# Properties predicted by machine learning for known or invented materials (not simulated directly)

When Pb at the Tl position (Pb_Tl) in YSiTlO5 in P31 (at the allowed chemical potentials that minimize its formation energy) is calculated with ML-r2SCAN with HSE06 band edges (remark: further charges may be stable), the formation energy with Fermi level at valence band top (charge -1) is 3.1 eV.